Task: estimate the ML-r²SCAN result for the (001) monoclinic AlB2IrC7S7 surface (P21).
Answer: surface formation energy 0.0 J m-2

Task: estimate the ML-r²SCAN+rVV10 result for monoclinic TiNbS4 (C2/m).
Answer: Drude plasma frequency 3.5 eV

Task: estimate the ML-r²SCAN with HSE06 band edges result for interstitial O in AlCl3·6H2O (R-3c) (in the growth that favours it most) (remark: further charges may be stable).
Answer: formation energy (EF = Eg/2) 2.1 eV

Task: estimate the ML-r²SCAN result for amorphous Zr50Hf21Ti18La11 oxide (remark: a learned potential made the glass).
Answer: low-frequency dielectric constant 23

Task: estimate the ML-r²SCAN with hybrid band edges result for amorphous BaTiO3 in contact with ML WSe2 (remark: a learned potential made the glass; this method failed a lab check).
Answer: conduction band offset (barrier for electrons) 2.7 eV

Task: estimate the ML-r²SCAN result for La2HfAl3 (P4/mmm).
Answer: modulus of rigidity (G) 35 GPa

Q: What does ML-r²SCAN give for tetragonal SrAg2V4O12 (P4/nbm)?
A: The εs is 9.

Task: estimate the ML-HSE06 result for monoclinic Cu2CdGeTeS3 (Cm).
Answer: predicted energy band gap 1.3 eV